Properties predicted by machine learning (not first-principles results):

compound & symmetry & system & functional & migration barrier [eV] \\
\hline
monoclinic Ni₇Pd₅ & C2/m & Ni diffusion via vacancies, path: the easiest & ML-r²SCAN on a learned potential's paths & 0.88 \\